Within ML-r2SCAN+rVV10, amorphous SiTaCaOxNy (Si:Ta:Ca = 54:31:15, O:N = 45:55) (remark: a learned potential made the glass) is found to have a Young's modulus of elasticity of 131 GPa.